Surrogate-model predictions

[ML-hybrid DFT (HSE06)] α-quartz SiO2 [P3221], interstitial Cr next to interstitial Cr: pair binding energy for Cr(i)× + Cr(i)× -> (Cr(i)–Cr(i))× (energy cost of separating the pair) = 1.25 eV
[ML-estimated hybrid DFT (HSE06)] ZrHfO4 [Pc], titanium dopant on a zirconium site complexed with a lanthanum dopant on a zirconium site (Ti(Zr)–La(Zr)), compositionally ordered alloy (remark: shallow levels aren't counted): (+1/+2) thermodynamic transition level above the valence band edge = 0.42 eV
[ML-hybrid DFT (HSE06)] wurtzite GaN [P63mc], Mn on Ga's site next to Mo on Ga's site (remark: shallow levels aren't counted): (0/+1) thermodynamic transition level above the valence band edge = 1.83 eV
[surrogate hybrid DFT (HSE06)] monoclinic Ga2O3, niobium dopant on a gallium site complexed with a barium dopant on a gallium site (Nb(Ga)–Ba(Ga)) (remark: shallow levels aren't counted): (-1/0) thermodynamic transition level above the valence band edge = 3.96 eV
[surrogate hybrid DFT (HSE06)] periclase (MgO), hafnium dopant on a magnesium site complexed with a carbon dopant on an oxygen site (Hf(Mg)–C(O)) (remark: shallow levels aren't counted): (-1/0) thermodynamic transition level below the conduction band edge = 0.08 eV
[estimated hybrid DFT (HSE06)] ferroelectric orthorhombic HfO2, fluorine dopant on an oxygen site complexed with a carbon dopant on a hafnium site (F(O)–C(Hf)): pair binding energy for Fermi level at the host's own trapped hole's level (energy cost of separating the pair) = 0.32 eV
[ML-DFT (r2SCAN)] diamond-cubic C [Fd-3m], Fe(i) migration, q=+1: migration barrier = 1.14 eV
[ML-estimated hybrid DFT (HSE06)] rutile SnO2 [P42/mnm], Hf on Sn's site next to a vacancy of Sn (remark: shallow levels aren't counted): (0/+1) thermodynamic transition level below the conduction band edge = 2.01 eV